Approximate values from a learned model for materials that may not exist (not simulated directly).

[ML-r2SCAN meta-GGA] Y3Mg3Pt2Au in P-62m: dip position in the reflection spectrum = 460 nm